Values estimated by a neural network for possibly hypothetical materials.

With ML-r²SCAN, we obtain for Y2ZnTiO6 (P21/c, #14) a hole mass of 2.06 m_e.

With ML-r²SCAN+rVV10, we obtain for RbKMg2Bi2 (P4mm, #99) a hole mass of 0.51 m_e.

With ML-r²SCAN, we obtain for B5O4(SeO3)2Br3 (C2/m) a hole mass of 3.23 m_e.

Calculations on NaBaFeCl6 (F-43m, #216) with ML-r²SCAN yield a hole mass of 3.3 m_e.

With ML-r²SCAN+rVV10, we obtain for Rb2In2SnPdS5 (Cmcm, #63) a hole mass of 1.21 m_e.

With ML-r²SCAN, we obtain for SrMgSeS5 (C2/c) a hole mass of 1.20 m_e.

With ML-r²SCAN+rVV10, we obtain for Ba15Ca2Bi2Sb4P6 (C2/c) a hole mass of 1.74 m_e.

With ML-r²SCAN, we obtain for Ag2PbCeS4 (P2/m, #10) a hole mass of 0.56 m_e.

With ML-r²SCAN, we obtain for CsTcO4 (I41/a, #88) a hole mass of 13.3 m_e.

With ML-r²SCAN+U, we obtain for NbMoF8 (Cmmm) a hole mass of 8.7 m_e.

With ML-r²SCAN, we obtain for Li4ZrTiTe2O12 (Pnn2, #34) a hole mass of 3.04 m_e.

With ML-r²SCAN+U+rVV10, we obtain for NpMnI6 (P-31m) a hole mass of 2.78 m_e.